* CaCuSiTe3 [Pc]: ML-r2SCAN+rVV10 shifted to the HSE06 gap real part of the complex refractive index at 589 nm 3.4
* Mg2Nb4VI12Br2 [C2/m]: ML-r2SCAN+U+rVV10 shifted to the HSE06 gap real part of the complex refractive index at 589 nm 2.7
* Mn2(ThN2)3 [C2/c]: ML-r2SCAN shifted to the HSE06 gap real part of the complex refractive index at 589 nm 3.7
* Sr3Hf2ZrN6 [C2/m]: ML-r2SCAN shifted to the HSE06 gap real part of the complex refractive index at 589 nm 3.2
* Sr2CuScO3Se [P4/nmm]: ML-r2SCAN shifted to the HSE06 gap real part of the complex refractive index at 589 nm 2.3
* Mg5Ti3Ge2B10O30 [C2/m]: ML-r2SCAN shifted to the HSE06 gap real part of the complex refractive index at 589 nm 1.9
* C16H14N4MgO6S4 [P-1]: ML-r2SCAN+rVV10 shifted to the HSE06 gap real part of the complex refractive index at 589 nm 1.9
* C15H15N5O3Zn [P-1]: ML-r2SCAN+rVV10 shifted to the HSE06 gap real part of the complex refractive index at 589 nm 1.8
* Fr3Cr2H9 [P63/mmc]: ML-r2SCAN shifted to the HSE06 gap real part of the complex refractive index at 589 nm 1.8
* Sr3CdV12O32 [C2/m]: ML-r2SCAN+U shifted to the HSE06 gap real part of the complex refractive index at 589 nm 2.2
* NaClF3 [Pnma]: ML-r2SCAN+U shifted to the HSE06 gap real part of the complex refractive index at 589 nm 1.6
* GeMoF6 [C2/m]: ML-r2SCAN+U shifted to the HSE06 gap real part of the complex refractive index at 589 nm 1.7